a-Si0.43La0.43Al0.14O1.715 by ML-r²SCAN+rVV10 (remark: a learned potential made the glass) -> formation energy -3.41 eV/atom